Estimates, from a fitted model

# ML-estimated band gap [eV]; ML-estimated volume per atom [Å³]; ML-estimated bulk modulus [GPa]; ML-estimated Debye temperature [K]
BaTi0.94Cr0.06S3 (P6_3/mmc): 0.34 22.9 59 287
Sb8Te7S5: 0.54 28.8 37.4 181
Zn0.6Si0.4: 0.96 16.96 79 383
InDyO3: 3.65 13.99 165 406
C4SeBr4O2: 2.75 22.4 8.4 142
Zn2Ti0.8Zr0.2O4 (I4/mmm): 3.33 10.96 157 502
CaMg2V2O8: 3.30 11.89 95 537
SrLi0.97K0.03H3Pd: 2.05 12.67 44.8 358
La1.9Y0.1SnO5: 4.47 15.45 127 394
GdTiPO6: 3.78 12.04 125 493
K2Cu(SeO3)2: 2.77 16.18 29.9 269
KB15: 0.58 8.49 163 1111
LiCu3SmSe4: 1.45 20.4 56 238
Cd1.8Mn0.2P3I: 1.59 24.2 47.7 225
Zn2VHS5: 1.98 19.90 32.8 269
RbBe3.94Cd0.06As3: 1.35 18.09 51 357
Al0.32Ga0.68P: 2.36 20.4 87 457
Ca0.92Eu0.08Ce2S4: 2.15 23.6 70 297
V2Pb4Te6O21: 3.05 15.27 45.9 248
Bi1.88Sb0.12Te3: 0.17 33.6 35.3 160
Mg1.07Ga1.94C0.08O3.92: 5.33 10.21 177 618
ScFe(BiS3)2: 0.67 22.5 48.6 235
In0.02TePb0.98: 0.33 33.2 40.5 167
Eu2MgTe4: 0.94 33.0 37.1 160
P2GeSi0.55N0.45: 1.46 18.62 60 402
Rb3LaSb2S8 (P2_1/c): 2.30 30.3 19.1 176
CaSiP2: 2.06 21.2 65 383
CaSr3(SiO3)4: 7.01 13.75 96 515
In0.05AgGa0.95S2 (I-42d): 2.63 21.4 65 251
CsLaZn2Cl2O3: 5.16 21.3 34.9 233
Rb2KTmBr6: 5.33 37.5 14.5 137
Cd0.16Ga0.8Sb0.84Te0.2: 0.77 29.4 54 236